Estimated by a model fitted to DFT

Crystal, Symmetry, Case, Theory, Result
4H-SiC, P6_3mc, complex of a gallium-for-silicon substitution and an antimony-for-carbon substitution (Ga_Si–Sb_C), ML-DFT-HSE06, binding energy for neutral defects (isolated defects minus complex) 3.47 eV
zinc-blende SiGe, F-43m, "As on Si's site next to O on Si's site, an ordered alloy", ML-predicted DFT-HSE06, binding energy for As_Si^{1+} + O_Si^{0} -> (As_Si-O_Si)^{1+} (isolated defects minus complex) 0.39 eV